At the ML-r2SCAN+rVV10 level, Pm-3m FeNi3(100) on P63/mcm Ti5Si3(10-10), fit 2 (remark: this method failed a lab check) shows a work of separation W_sep of 5.02 J m⁻². According to ML-r²SCAN, Hf-Mg-Al-O glass (cation ratio Hf:Mg:Al = 73:14:13) (remark: a learned potential made the glass) has an εs of 17.1. According to ML-r²SCAN, RbCa₂V₃O₁₀ (Cc) has an enthalpy of formation of -2.87 eV/atom. According to ML-r2SCAN+U, NiAsO₃ (Iba2) has a bulk modulus B of 104 GPa. According to ML-r²SCAN, a neutral La vacancy in YLaO3 (P63cm) (La-rich) has a defect formation energy of 13.40 eV. According to ML-HSE06, CuSbP₂Se₆ (R-3) has an estimated band-gap energy of 1.79 eV. At the ML-r2SCAN with hybrid band edges level, the InGaAs₂/Ga₀.₉Al₀.₁O₁.₅ interface (remark: a learned potential made the glass; this method failed a lab check) shows a conduction-band edge of Ga₀.₉Al₀.₁O₁.₅ above that of InGaAs₂ of 0.86 eV. At the ML-r²SCAN level, Ca2InAlO5 (Cmc21) shows a bulk modulus B of 121 GPa.